Rough figures, taken from calculations and perturbed at random

Au in Fm-3m, W migration by the vacancy mechanism, fcc, on Au's site, paired with a vacancy of Au; approximate r2SCAN; migration barrier in all three dimensions 1.38 eV
fcc Ni, migration of the Ge(Ni)–V(Ni) pair; approximate r2SCAN; migration barrier in all three dimensions 1.27 eV
zinc-blende ZnS, migration of the Ni(Zn)–V(Zn) pair, q = -2, unpaired electrons: 2; approximate r2SCAN; migration barrier in all three dimensions 0.76 eV
polar orthorhombic HfO₂, Cu hopping between interstitial positions, q = +1; approximate HSE06; barrier to migration in the [0 0 1] direction 1.36 eV
SiC in P63mc, Zn migration by the interstitial mechanism, 4H, charge 0; approximate HSE06; 2D migration barrier in the (0 0 1) plane 0.26 eV
zinc-blende ZnSe, N hopping between interstitial positions, q = +1, unpaired electrons: 2; approximate r2SCAN (remark: If the spin changes on the way, to 0 unpaired electrons, the barrier in r2SCAN could be as low as 0.99 eV; If the spin changes on the way, to 0 unpaired electrons, the barrier in HSE06 could be as low as 1.06 eV; In r2SCAN, in the smaller cell, this record's own spin lies at only 0.99 eV at the highest saddle of the path with 0 unpaired electrons); migration barrier in all three dimensions 1.16 eV
fcc Ir, migration of the Ta(Ir)–V(Ir) pair; approximate r2SCAN; migration barrier in all three dimensions 2.64 eV
zinc-blende GaAs, Mn hopping between interstitial positions, q = +1, unpaired electrons: 4; approximate r2SCAN; migration barrier in all three dimensions 0.32 eV
θ-Al₂O₃, migration of the Ca(Al)–V(Al) pair, q = -4; approximate r2SCAN (remark: r2SCAN's barrier changed by +0.33 eV from the smaller supercell to the larger, so it may not be converged in the cell's size); barrier to migration in the [0 1 0] direction 2.84 eV
rock-salt MgO, Zr hopping between interstitial positions, q = +2, unpaired electrons: 2; approximate r2SCAN (remark: In r2SCAN a form with the displaced host atom further from the guest, or the host further rearranged, lies up to 0.6 eV below the lowest compact form; If the spin changes on the way, to 0 unpaired electrons, the barrier in r2SCAN could be as low as 0.55 eV; If the spin changes on the way, to 0 unpaired electrons, the barrier in HSE06 could be as low as 0.45 eV); migration barrier in all three dimensions 1.36 eV
β-Si₃N₄, Mg hopping between interstitial positions, q = +2; approximate r2SCAN; barrier to migration in the [0 0 1] direction 0.15 eV
ZnTe in F-43m, Ni migration by the interstitial mechanism, zinc-blende, charge +1, unpaired electrons: 1; approximate r2SCAN (remark: By the program's test, r2SCAN's top is a crossing of two electronic states, and not a smooth saddle); migration barrier in all three dimensions 0.14 eV